ML-r2SCAN predicts that AmSb3O9 in Cmcm has an ε(0) of 12.6.